These calculated values have been blurred a little, so none is exact.

Density functional theory with approximate r2SCAN puts the migration barrier (within the (0 0 1) plane) for Mn migration by the interstitial mechanism in InGaAs2 (P-4m2, ordered zinc-blende, charge +2, unpaired electrons: 5) at 1.08 eV.
With the approximate HSE06 with spin–orbit coupling functional, the shift of the electron barrier for P_Ge at film site 9 of the a-Ti0.62(Si,Ge)0.38/Si0.5Ge0.5 contact (9-fold Ti coordination, sample 1) works out to -0.09 eV.
[approximate r2SCAN] The segregation energy (from the interior of Si) for the Si0.5Ge0.5/Si(110) heterojunction with Tl on an interfacial Ge or Si site (0.6 × 10¹⁴ atoms per square centimeter) (remark: the alloy is an ordered stand-in) is about -0.15 eV.
The predicted hole barrier from the first layer into the second for the GeSn (Sn content 3.125%)/Al0.375Ga0.625P0.5Sb0.5 interface on GaAs(110), using approximate HSE06 with spin–orbit coupling, is about 0.57 eV.
The table lists the approximate r2SCAN energy relative to the main interface site (in place of Si, in the second atomic layer of Si) for C incorporated on Ge or Si sites at the boundary between the Ge layer and the underlying Si(001) (1.69 × 10¹⁴ atoms per square centimeter) as 0.01 eV.
Approximate r2SCAN | the Ca_Ga–C_N pair in wurtzite gallium mononitride (P63mc) | lowest energy found relative to the nearest pair (charge -2, 3.73 Å apart) | about -1.02 eV
This section concerns the Si/Si0.75Ge0.25(001) heterojunction with Br incorporated interstitially at the interface (1.66 × 10¹⁴ atoms per square centimeter) (remark: the alloy is an ordered stand-in), whose segregation energy (from the interior of Si0.75Ge0.25) in approximate r2SCAN is 0.00 eV.
The migration barrier (within the (0 0 1) plane) that approximate r2SCAN assigns to potassium interstitial migration in boron nitride (P63/mmc, hexagonal, +1 charge state) is about 0.65 eV.
At the approximate HSE06 (VASP, unrelaxed, spin orbit: False) level, the shift of the electron barrier for the indium impurity occupying germanium site 3 in plane 3, surrounded by 2 Ge and 2 Si, at an amorphous Ti0.50(Si,Ge)0.50 contact on Si0.5Ge0.5 (sample 10) is 0.41 eV.
Using approximate r2SCAN, we find that the upper bound on the migration barrier (in all three dimensions) for palladium interstitial migration in gallium sesquioxide (C2/m, β-phase, neutral) is 2.67 eV.
Applied to the H_i–C_O pair in bixbyite diindium trioxide (Ia-3) (remark: the host may rearrange around C_O–H_i(+3)), approximate HSE06 gives the transition level below conduction band (+3/+1) as -0.25 eV.
Evaluating the electron barrier from the first layer into the second for the SiGe (Ge content 46.875%)/Ge interface on Ge(001) with approximate HSE06 with spin–orbit coupling gives 0.35 eV.
At the approximate HSE06 level, the segregation energy (from the interior of Si) for the Si0.75Ge0.25/Si(110) heterojunction with Sn on an interfacial Ge or Si site (1.19 × 10¹⁴ atoms per square centimeter) (remark: the alloy is an ordered stand-in) is 0.00 eV.
